Rough figures, taken from calculations and perturbed at random

Calculations on Hf on Zr's site next to Mg on Zr's site in monoclinic ZrO2 with approximate HSE06 yield a fixed-charge binding energy (q = 0) of 0.14 eV.